Surrogate-model predictions

compound, system, theory, result
α-Al2O3, Fe at an Al site beside substitutional Be on the Al sublattice, estimated HSE06, complex binding energy with E_F at the valence band's top -0.64 eV
3C-SiC, complex of Ge occupying one Si site and a single Mn interstitial at nearest-neighbour separation, surrogate HSE06, association energy for Ge_Si(0) + Mn_i(+2) → Ge_Si–Mn_i(+2) -0.04 eV